Neural-network predictions for real and hypothetical materials:

Compound; Symmetry; System; Method; Remark; Result
ordered Ga0.5Al0.5As; #92; (100)-oriented surface; ML-r2SCAN+rVV10; -; ionization potential (IP) 5.49 eV
Hf2Cr3Te; #58; -; ML-r2SCAN+rVV10; -; predicted band-gap energy 0.00 eV
trigonal SnS2(0001)/cubic TiN(100) interface; -; -; ML-r2SCAN+rVV10; this method failed a lab check; interface separation energy 1.10 J/m2
non-crystalline Sn6As22Se72 (at.%); -; -; ML-r2SCAN+rVV10; a learned potential made the glass; E_form -0.05 eV atom⁻¹
SiO2(001) [P41212] on top of orthorhombic Ba2ZnAs2(010); -; -; ML-r2SCAN+rVV10 with HSE06 band edges; -; valence band offset of SiO2 with respect to Ba2ZnAs2 -4.78 eV
Cs2SnAsPO6; #2; -; ML-r2SCAN+rVV10; -; G 11.5 GPa
FeRh5In4; #123; -; ML-r²SCAN; -; plasma frequency ω_p 3.65 eV
Mg6ZrCd4Sb4O22; #1; -; ML-r²SCAN; -; predicted band-gap energy 2.87 eV
BaCa2MgSi2O8; #147; Cs replacing Ba; ML-r2SCAN with HSE06 band edges; further charges may be stable; (-1/0) charge transition level above the VBM 1.56 eV
Al4BiSb3; #160; Bi interstitial migration, ion charge: 3, path: the easiest; ML-HSE06 on a learned potential's paths; -; migration barrier E_m 0.57 eV
HoBi; Fm-3m; -; ML-r²SCAN; -; intrinsic resistivity at 300 K 23.6 micro-ohm cm
LaCu2Ga; #225; -; ML-r²SCAN; -; B_0 82 GPa
Y11NbF36; #1; F interstitial migration, ion charge: -1, path: the easiest; ML-r2SCAN on a learned potential's paths; -; migration barrier E_m 0.51 eV
CsSbS2; #2; antisite Sb on the S sublattice; ML-HSE; further charges may be stable; (-1/0) charge transition level above the VBM 1.38 eV
amorphous Ge51B43Mg6 oxide; -; -; ML-r2SCAN with HSE06's shift; "a learned potential made the glass; this method failed a lab check"; predicted Tauc-plot optical bandgap 5.39 eV
amorphous Sn68S24Cr8 oxide; -; -; ML-r²SCAN; a learned potential made the glass; static dielectric constant 11.5